Learned estimates of DFT results for real and hypothetical materials:

With an ML model of a learned potential, we obtain for amorphous S-Se-Ga-Si (38 at.% Se, 7 at.% Ga and 6 at.% Si, balance S) a density of 2.95 g/cm^3. Calculations on the (0001) surface of ScPa2S6 in P-3 with ML-r²SCAN+rVV10 yield a surface energy of 0.46 J m-2. Calculations on a neutral P vacancy defect in Fe4InP3 in P63/mmc (P-rich) with ML-r2SCAN yield an E_form of 2.15 eV. With ML-r2SCAN, we obtain for amorphous silicon potassium zirconium phosphorus oxide (Si0.53K0.34Zr0.09P0.04O1.51) (remark: a learned potential made the glass) a static dielectric constant of 6.51. Calculations on amorphous Zr0.8Hf0.2O1.71N0.19 on top of ML MoS2 with ML-r²SCAN with hybrid band edges (remark: a learned potential made the glass; this method failed a lab check) yield a conduction band offset (Zr0.8Hf0.2O1.71N0.19 relative to MoS2) of 1.78 eV. With ML-r2SCAN, we obtain for Y3Pt7Ga4 in C2/m a plasma frequency ω_p of 3.14 eV. Calculations on Pmc21 AlGaN2(100) [wurtzite (11-20)] on I-42d CuGaS2(110) with ML-r²SCAN+rVV10 (remark: this method failed a lab check) yield a separation work of 1.30 J m-2. Calculations on the (110) surface of ScIrBi in F-43m with ML-r²SCAN+rVV10 yield an electron work function of 4.07 eV. Calculations on amorphous SiO2/HfO2 with an oxide layer of 50% B and 50% Ge with ML-r2SCAN (remark: a learned potential made the glass; this method failed a lab check; the HfO2 is largely crystalline) yield a change in threshold voltage of -0.146 V. Calculations on In0.375Al0.4375Ga0.1875As/InGaAs (In fraction 0.5625), (110) orientation, at the in-plane lattice constant of AlSb with ML-HSE06 + SOC (remark: this method failed a lab check) yield a CBM of In0.5625Ga0.4375As relative to In0.375Al0.4375Ga0.1875As of -0.40 eV. Calculations on NaSn2MoF8 in P-1 with ML-r²SCAN+U yield an effective mass of electrons of 0.87 m_e. With an ML model of the study of a defect (r²SCAN+rVV10, against HSE06's band edges), we obtain for the H interstitial in CaSc2Se4 in P2/m (remark: further charges may be stable) a defect formation energy at mid-gap under the most favorable growth conditions of 1.39 eV. Calculations on monolayer ZrSe2 on Os(0001) with ML-r²SCAN+rVV10 with HSE06 band edges (remark: this method failed a lab check) yield an E_c − E_F at the interface of 0.39 eV. With ML-r²SCAN+rVV10, we obtain for 2L-HfTeSe (remark: this method failed a lab check) an interfacial work of separation of 0.287 J m-2. Calculations on the (10-14) surface of RbLaSe2 in R-3m with an ML model of the study of adsorption in HSE06+D4 (starting from r²SCAN+rVV10's structures) yield a ΔE_ads of H (HSE06-D4) of 1.43 eV. With ML-r²SCAN+rVV10, we obtain for La3Sb7C2Se2 in P4/nbm a bulk modulus B_0 of 61 GPa.